## tetragonal Ta2S (100) (space group P4/ncc, #130)
ML-r2SCAN+D4 results
work function: 4.1 eV

## orthorhombic BaTm2S4 (111) (space group Pnma, #62)
ML-DFT-r2SCAN results
remark: 4f levels left out
ionization potential (IP): 5.3 eV

## rhombohedral Fe3ScS6 (space group R32, #155)
ML-DFT-HSE06 results
predicted electronic band gap: 1.3 eV

## Al (001)/ZrO2 (−111) (baddeleyite type)
ML-r2SCAN+rVV10 with HSE06 band edges results
barrier height ΦBn: 1.1 eV

## Pm-3m SrTl(100) on Pnnm InS(101)
ML-r2SCAN+rVV10 with HSE06 band edges results
remark: this method failed a lab check
barrier height ΦBn: 0.3 eV

## LaZr2Cu4B4 (space group Immm)
ML-DFT-r2SCAN results
Drude plasma frequency: 3.5 eV

## Ba2NbN3 (space group C2/c), Nb vacancy, in the growth that favours it most
ML-r2SCAN with HSE06 band edges results
remark: further charges may be stable
formation energy for EF in the middle of the band gap: 3.0 eV

## Mg2CdHgSb2S7 (space group I-4)
ML-DFT-r2SCAN results
r2SCAN high-frequency relative permittivity: 6.4

## TaCoSe4 (2L)
ML-r2SCAN+rVV10 results
remark: this method failed a lab check
reversible work of separation per unit interface area: 0.34 J m-2

## P4/mcc TaTe4(110) on Pnma CaTiO3(010)
ML-r2SCAN+rVV10 with HSE06 band edges results
remark: this method failed a lab check
barrier height ΦBn: 1.1 eV

## monoclinic ruthenium tetraoxide (space group C2/c, #15)
ML-DFT-r2SCAN results
remark: without LO-TO splitting
top zone-centre optical mode: 1083 1/cm

## monoclinic Sb4Ti3O12 (space group C2/m, #12)
ML-DFT-r2SCAN results
hole effective mass mp*: 1.7 m0